These calculated values have been blurred a little, so none is exact.

Question: For a defect pair of S on the N site and Zr on the Al site in AlN, what is the binding energy of the complex (neutral pair from neutral constituents, energy cost of separating the pair) in approximate HSE06? Answer: about 1.37 eV.
For P-3m1 TiSe2(0001) on Pbam PbZrO3(011) (remark: this method failed a lab check: a barrier's change between two metals on one substrate), approximate r2SCAN+rVV10 with HSE06 band edges gives the electron injection barrier as about 2.2 eV.
[approximate r²SCAN] The upper-bound migration barrier for 2D percolation within the (0 0 1) plane for H(i) diffusion in θ-Al2O3 (-1 charge state) is about 1.78 eV.
Going by approximate r²SCAN, the donor level (+1/0) above Ev for a defect pair of Ga on the Si site and Si on the C site in 4H-SiC (remark: Ga_Si–Si_C(+1) can rearrange into a lower defect; Ga_Si–Si_C can rearrange into a lower defect) should be about 0.56 eV.
Property: hole injection barrier; system: IrTe2 on GaN(10-10) (remark: this method failed its lab check); approximate r2SCAN with HSE06 band edges value: about 1.51 eV.
If you need the binding energy of the complex (neutral pair from neutral constituents, energy cost of separating the pair) for B on Si's site next to P on Si's site in HfSiO4 (I41/amd), approximate HSE06 gives about 5.51 eV.
The short answer is that the approximate HSE06 binding energy of the complex (neutral pair from neutral constituents, energy cost of separating the pair) for P on Te's site next to a vacancy of Te in ZnTe (F-43m) (remark: P_Te–v_Te can rearrange into a lower defect; v_Te can rearrange into a lower defect) is about 1.1 eV.
For C in place of Ge or Si at the interface of Si0.5Ge0.5 on Si(110) (1.19×10¹⁴ per cm²) (remark: the alloy is an ordered stand-in), we find the approximate r²SCAN E(Si site, 3rd atomic layer of Si) − E(main interface site) to be about 0.08 eV.
System: H at an interstitial site in beta-Si3N4; functional: approximate PBE0; transition level (+1/−1) above Ev: 3.6 eV.
The interfacial segregation energy relative to bulk GaP for F as an interstitial at the interface of GaP on Si(001) (0.84×10¹⁴ per cm²), according to approximate r²SCAN, is -0.26 eV.
The approximate HSE06 data give the E(impurity at interface) − E(impurity in bulk Si) for C in place of Ge or Si at the interface of Ge on Si(111) (1.95×10¹⁴ per cm²) as about -0.13 eV.
Modelling InAs0.375P0.4375Sb0.1875/GaSb (substrate: GaSb(001)) with approximate HSE06 + SOC, one finds that the valence band lineup (InAs0.375P0.4375Sb0.1875 measured from GaSb) is about -0.5 eV.
With exchange and correlation described by approximate HSE06, the binding energy of the complex (neutral pair from neutral constituents, energy cost of separating the pair) for C on N's site next to Ti on Si's site in β-Si3N4 (P63/m) is 0.10 eV.
As for the antimony impurity occupying silicon site 1, surrounded by 4 Pt, in an amorphous Pt0.50Si0.50 contact layer on silicon (sample 2), the ΔSBH for electrons with approximate r2SCAN (VASP, relaxed) comes out at -0.02 eV.
For the double acceptor level (−1/−2) above Ev of a defect pair of La on the Zr site and Nb on the Zr site in monoclinic ZrO2 (P21/c, monoclinic), approximate HSE06 yields 4.5 eV.
For the donor level (+1/0) above Ev for a defect pair of F on the C site and P on the Si site in 4H-SiC (P63mc, hexagonal), the approximate r²SCAN value is about 2.6 eV.
